Estimated by a model fitted to DFT

tetragonal HfH<sub>2</sub> (112) on a SiC (110) [F-43m] substrate | ML-predicted r2SCAN+rVV10 (remark: this method failed a lab check: work of separation) | work of separation 2.5 J/m^2
cubic K (110) on a rhombohedral GaF<sub>3</sub> (01-12) substrate | ML-predicted r2SCAN+rVV10 (remark: this method failed a lab check: work of separation) | work of separation 1.5 J/m^2
orthorhombic Co<sub>2</sub>Si (001) on a trigonal GeO<sub>2</sub> (10-10) substrate | ML-predicted r2SCAN+rVV10 (remark: this method failed a lab check: work of separation) | work of separation 2.7 J/m^2
orthorhombic ZrPtGe (101) on a TaN (10-10) [P-62m] substrate | ML-predicted r2SCAN+rVV10 | work of separation 3.4 J/m^2
hexagonal Hf (0001) on a tetragonal CoPt (001) substrate | ML-predicted r2SCAN+rVV10 | work of separation 5.8 J/m^2
Li (110)/Sc<sub>2</sub>O<sub>3</sub> (110) interface | ML-predicted r2SCAN+rVV10 (remark: this method failed a lab check: a work of adhesion's change between two substrates) | work of separation 1.2 J/m^2
tetragonal Ta<sub>2</sub>B (001) on a cubic Ca (100) substrate | ML-predicted r2SCAN+rVV10 | work of separation 2.4 J/m^2
cubic In<sub>2</sub>O<sub>3</sub> (110) on an orthorhombic Si<sub>2</sub>CN<sub>4</sub> (100) substrate | ML-predicted r2SCAN+rVV10 | work of separation 1.6 J/m^2
Ag (111)/ZrC (110) interface | ML-predicted r2SCAN+rVV10 (remark: this method has passed no lab check, and failed one on pairs that react) | work of separation 2.6 J/m^2
cubic FeNi<sub>3</sub> (100) on a cubic YB<sub>12</sub> (100) substrate | ML-predicted r2SCAN+rVV10 | work of separation 4.9 J/m^2
orthorhombic TaB (001) on a cubic Mo (100) substrate | ML-predicted r2SCAN+rVV10 | work of separation 5.7 J/m^2
orthorhombic BiInO<sub>3</sub> (100) on a cubic BaSnO<sub>3</sub> (110) substrate | ML-predicted r2SCAN+rVV10 | work of separation 2.6 J/m^2
Re (0001)/CaF<sub>2</sub> (111) interface | ML-predicted r2SCAN+rVV10 (remark: this method failed a lab check: a work of adhesion's change between two substrates) | work of separation 0.5 J/m^2
tetragonal Ca<sub>4</sub>Bi<sub>2</sub>O (001) on a cubic ZnSe (110) substrate | ML-predicted r2SCAN+rVV10 | work of separation 0.4 J/m^2
orthorhombic RuSb<sub>2</sub> (010) on a cubic C (111) substrate | ML-predicted r2SCAN+rVV10 | work of separation 3.2 J/m^2
orthorhombic Ni<sub>2</sub>Si (100) on a hexagonal Nb<sub>4</sub>AlC<sub>3</sub> (0001) substrate | ML-predicted r2SCAN+rVV10 | work of separation 4.4 J/m^2
orthorhombic Pt<sub>2</sub>Ge<sub>3</sub> (100) on a tetragonal Mn<sub>2</sub>Au (103) substrate | ML-predicted r2SCAN+rVV10 | work of separation 2.5 J/m^2
orthorhombic ZrTe<sub>5</sub> (021) on a cubic RhSi (110) substrate | ML-predicted r2SCAN+rVV10 | work of separation 1 J/m^2
cubic HoRh (111) on an orthorhombic BaCu<sub>2</sub>Se<sub>2</sub> (001) substrate | ML-predicted r2SCAN+rVV10 (remark: this method failed a lab check: work of separation) | work of separation 2.6 J/m^2
rhombohedral LiPb (10-11) on an orthorhombic Ru<sub>2</sub>Si (010) substrate | ML-predicted r2SCAN+rVV10 | work of separation 2.1 J/m^2
Pnma NiGe(001) on Pm-3m CoAl(110) | ML-predicted r2SCAN+rVV10 | work of separation 2.9 J/m^2
Pb (001)/Ni<sub>2</sub>Si (210) interface | ML-predicted r2SCAN+rVV10 (remark: this method has passed no lab check, and failed one on pairs that react) | work of separation 1.7 J/m^2
orthorhombic Ni<sub>2</sub>Si (101) on a monoclinic TaAs<sub>2</sub> (20-1) substrate | ML-predicted r2SCAN+rVV10 | work of separation 2.5 J/m^2
Au (001)/KTaO<sub>3</sub> (110) interface | ML-predicted r2SCAN+rVV10 (remark: this method failed a lab check: a work of adhesion's change between two substrates) | work of separation 0.6 J/m^2
Au (001)/Bi<sub>2</sub>O<sub>3</sub> (−101) interface | ML-predicted r2SCAN+rVV10 (remark: this method failed a lab check: a work of adhesion's change between two substrates) | work of separation 0.8 J/m^2
cubic LuNiSb (110) on a cubic SrTiO<sub>3</sub> (110) substrate | ML-predicted r2SCAN+rVV10 | work of separation 1.7 J/m^2
monoclinic Nb<sub>2</sub>Se (001) on a cubic Rh (111) substrate | ML-predicted r2SCAN+rVV10 | work of separation 2.6 J/m^2
monoclinic CuAl (11-2) on a cubic ScNiBi (110) substrate | ML-predicted r2SCAN+rVV10 (remark: this method failed a lab check: work of separation) | work of separation 2.2 J/m^2
cubic CsPbF<sub>3</sub> (110) on a cubic AlAs (110) substrate | ML-predicted r2SCAN+rVV10 | work of separation 1 J/m^2
tetragonal Nb<sub>3</sub>Si<sub>2</sub> (100) on a hexagonal Ho (10-10) substrate | ML-predicted r2SCAN+rVV10 | work of separation 3.4 J/m^2
tetragonal V<sub>3</sub>B<sub>2</sub> (100) on a tetragonal SnF<sub>4</sub> (001) substrate | ML-predicted r2SCAN+rVV10 (remark: this method failed a lab check: work of separation) | work of separation 3.1 J/m^2
Pd (001)/YF<sub>3</sub> (010) interface | ML-predicted r2SCAN+rVV10 (remark: this method failed a lab check: a work of adhesion's change between two substrates) | work of separation 0.5 J/m^2